# Neural-network predictions for materials that may not exist (not simulated directly)

According to ML-r2SCAN with HSE06 band edges, Cr at the Sb position in NaMoSbO₅ (space group P2₁/c, monoclinic) (in the growth that favours it most) (remark: further charges may be stable) has a defect formation enthalpy with the Fermi energy at midgap of 1.49 eV.
At the ML model of the study of a defect (r2SCAN, against HSE06's band edges) level, a substitutional Al dopant in diamond (C) (remark: further charges may be stable) shows an energy of formation of the defect with the Fermi energy at the gap centre, in the growth limit that favours it of 6.50 eV.